At the ML-HSE level, ZnYInO<sub>4</sub> in Pnma, no. 62 shows a static dielectric constant of 13.
At the ML-B3LYP level, LiFeP<sub>2</sub>O<sub>7</sub> in P2<sub>1</sub>, no. 4 shows a static dielectric constant of 8.
According to ML-PBEsol+U, Y<sub>2</sub>CoIrO<sub>6</sub> in P2<sub>1</sub>/c, no. 14 has a static dielectric constant of 19.
According to ML-r²SCANh, Tl<sub>2</sub>SrO<sub>4</sub> in P2<sub>1</sub>/m, no. 11 has a static dielectric constant of 17.